A fitted model's guesses for materials that may not exist (not first-principles results):

We ran ML-HSE06 on Rb3MnCl7 (C2) and found that its estimated band-gap energy is 1.61 eV.
When cubic La6Be2CoIr3Pt2 (F-43m, #216) is calculated with ML-r2SCAN, the plasma frequency ω_p is 2.09 eV.
When the Be/Cd2SeTe(001) contact is calculated with ML-r2SCAN, the interfacial energy γ is 1.49 J/m2.
When Al-site Zr in cubic ordered In0.875Al0.125N (F-43m, #216) (in the growth that favours it most) is calculated with ML-r2SCAN+rVV10 with HSE06 band edges (remark: further charges may be stable), the formation energy (E_F = E_g/2) is -0.90 eV.
When monoclinic Ba3Ra3Zn4O10 (P21, #4) is calculated with ML-r2SCAN, the ε_inf is 4.06.
When 1L ZrSe2 contacted by HfTe2 is calculated with ML-r2SCAN+rVV10, the unrelaxed interfacial cleavage energy is 0.24 J/m2.
We ran an ML model of the study of adsorption in HSE06 (starting from r2SCAN's structures) on a (100)-oriented surface of triclinic NiHf11O24 (P-1, #2) and found that its E_ad of Cl using HSE06 is 0.15 eV.
We ran ML-r2SCAN with HSE06 band edges on Zn-site Ni in orthorhombic ordered Mg0.5Zn0.5O (Pmc21, #26) (in the growth that favours it most) (remark: further charges may be stable) and found that its formation energy (E_F = E_g/2) is 0.65 eV.
We ran ML-r2SCAN+rVV10 on a cubic Fe(110)/orthorhombic PdGe(101) junction (remark: this method failed a lab check) and found that its interfacial work of separation is 3.53 J/m2.
When monoclinic CsCu2F5 (P21/c, #14) is calculated with ML-HSE06, the ε_inf is 2.39.
We ran ML-HSE06 on trigonal SrRu2O6 (P-31m, #162) and found that its ε_inf is 5.99.
We ran ML-r2SCAN on tetragonal Ac20O19 (I4/m, #87) and found that its shear modulus is 44.9 GPa.